Learned estimates of DFT results for known or invented materials (not calculations):

Compound	Theory	Remark	Electron barrier [eV]
tetragonal ZrH2(112) on top of orthorhombic AlGaN2(010) [wurtzite (10-10)]	ML-r²SCAN+rVV10 with HSE06 band edges	this method failed a lab check	1.69